Output of a DFT surrogate (not calculations)

Formula & Space group & Theory & Remark & Highest-frequency Γ mode without LO–TO splitting [cm^-1] \\
\hline
Be4S3Se & P-4m2 & ML-r²SCAN & without LO-TO splitting & 651 \\
FeGa2Se4 & P-42m & ML-r²SCAN & without LO-TO splitting & 267 \\
Cu3H2SeSF4 & P21/c, no. 14 & ML-r²SCAN & without LO-TO splitting & 2897 \\
Rb2B12H12 & Fm-3, no. 202 & ML-r²SCAN & without LO-TO splitting & 2646 \\
CaAs3O8 & C2/m & ML-PBEsol+U & without LO-TO splitting & 931 \\
Sb2PPd2N & C2/c, no. 15 & ML-r²SCAN & without LO-TO splitting & 1020 \\
Rb4Ba2Na5Nb5O19 & P-3m1, no. 164 & ML-r²SCAN & without LO-TO splitting & 881 \\
La2Th4O11 & Cm, no. 8 & ML-r²SCAN & without LO-TO splitting & 566 \\
Ca23ZnSn4Se32 & Cmmm, no. 65 & ML-r2SCANh & without LO-TO splitting & 256 \\
KPrHgSe3 & Cmcm, no. 63 & ML-r2SCAN+rVV10 & without LO-TO splitting & 192 \\
Y2Zn6Co4Si3Sn3 & Fd-3m, no. 227 & ML-r²SCAN & without LO-TO splitting & 362 \\
Ba2YCoO6 & Fm-3m, no. 225 & ML-r2SCAN+U & without LO-TO splitting & 681 \\
kesterite Ag2CdSnS4 & - & ML-r2SCAN+rVV10 & without LO-TO splitting & 342 \\
FeF3 & R-3, no. 148 & ML-r2SCAN+U+rVV10 & without LO-TO splitting & 619 \\
Y6HfTaPRh2S2 & P1, no. 1 & ML-r2SCAN+rVV10 & without LO-TO splitting & 302 \\
Cs2Cd2O3 & P21/m, no. 11 & ML-r²SCAN & without LO-TO splitting & 514 \\